Calculated results with some random noise added

Q: What does approximate HSE06 give for substitutional N on the O sublattice next to Ta on the Hf site in polar orthorhombic HfO2 (remark: some electrons of N_O–Ta_Hf(-3) may be the host's own)?
A: The position of the -1/-3 level above the VBM is 5.24 eV.